Be$_{\mathrm{i}}$ in KBePO$_{4}$ (potassium beryllium phosphate) (space group Cc) (in the growth limit that most favours this defect) was studied in ML-r²SCAN with HSE06 band edges (remark: further charges may be stable), where its formation energy (E$_{F}$ = E$_{g}$/2) equals 3.0 eV.
Within ML-DFT-r2SCAN, CaSrLa$_{2}$Au$_{4}$ (space group R-3m) is found to have a predicted energy band gap of 0.0 eV.
Within ML-r²SCAN+U, MgNb$_{2}$V$_{2}$Cu$_{2}$O$_{10}$ (space group R-3) is found to have a predicted energy band gap of 0.8 eV.
the Cs$_{3}$NaTe$_{3}$ (22-1) surface (space group C2/c) was studied in ML-r²SCAN+rVV10, where its specific surface energy equals 0.3 J m⁻².
Within ML-DFT-r2SCAN, V$_{3}$B$_{2}$ on a c-BN(110) substrate is found to have an interfacial energy of 4.2 J m⁻².
Si$_{0.63}$Al$_{0.37}$O$_{x}$ glass was studied in ML-DFT-r2SCAN (remark: a learned potential made the glass), where its ΔE$_{form}$ equals -3.0 eV per atom.
A single gallium impurity atom in Cr (chromium metal) (space group Im-3m) was studied in ML-DFT-r2SCAN, where its solution energy relative to the elemental solute equals -0.2 eV.
Within ML-DFT-r2SCAN, a (010) slab of FeNbO$_{4}$ (iron orthoniobate) (space group Cm) is found to have a specific surface energy of 0.9 J m⁻².
CaScAlZn2Ga (space group P1) was studied in ML-DFT-r2SCAN, where its plasma frequency equals 3.5 eV.
Within ML-DFT-r2SCAN, La$_{2}$Ag$_{6}$Al$_{3}$ (space group P-62m) is found to have a plasma frequency of 3.5 eV.
orthorhombic AlGaN$_{2}$(100) [wurtzite (11-20)]/rhombohedral bismuth selenide (0001) was studied in ML-r²SCAN+rVV10 (remark: this method failed a lab check), where its interfacial work of separation equals 0.4 J m⁻².
Within ML-r²SCAN with HSE06 band edges, Sc$_{\mathrm{Mg}}$ in Mg$_{2}$P$_{2}$O$_{7}$ (magnesium diphosphate) (space group C2/m) (in the growth limit that most favours this defect) (remark: further charges may be stable) is found to have a formation energy (E$_{F}$ = E$_{g}$/2) of 0.6 eV.